Approximate values from a learned model for known or invented materials (not first-principles results)

ML-r²SCAN run on ordered Ta0.75Nb0.25W(001) surface in #47 finished: surface energy per unit area = 2.97 J/m²
ML-r²SCAN run on La4PdAg in I422 finished: estimated band gap = 0.00 eV
ML-r2SCAN+rVV10 run on Ti3AlC2(0001)/Co2Si(100) (remark: this method failed a lab check) finished: work of separation W_sep = 5.23 J/m²
ML-r²SCAN run on CuZnBeAlTe4 in Ima2 finished: bulk modulus K = 55 GPa
ML-r2SCANh run on LaPaO4 in R-3m finished: static dielectric constant κ = 22.6
ML-r2SCAN with HSE06 band edges run on TiFe on Si(110) (remark: this method failed a lab check) finished: φBn = 0.35 eV
ML-r2SCAN+rVV10 with HSE06 band edges run on PbGeTeSe in #31, Va_{Ge} (remark: further charges may be stable) finished: acceptor level (0/−) above Ev = 0.00 eV
ML-r2SCAN+rVV10 run on NbN(100)/ZrS3 monolayer junction finished: Wad (unrelaxed) = 2.65 J/m²
ML-r2SCAN+rVV10 with HSE06 band edges run on BeTe(110)/Si3Ge(112) [diamond structure (110)] interface finished: Ev(BeTe) - Ev(Si3Ge) = -0.63 eV
ML-DD-RSH-CAM run on KSb in #14, O_{Sb} (remark: further charges may be stable) finished: donor level (+/0) above Ev = 0.56 eV
ML-r²SCAN run on ErBeC2 in Amm2 finished: rigidity modulus = 115 GPa
ML-r2SCAN+rVV10 run on Ac3Au3As4 in #220 finished: formation energy from the elements = -1.06 eV per atom